formula	symmetry	method	intrinsic resistivity at 300 K [μΩ cm]
Fe$_2$TiGa	P4/mmm	ML-DFT-r2SCAN	34.6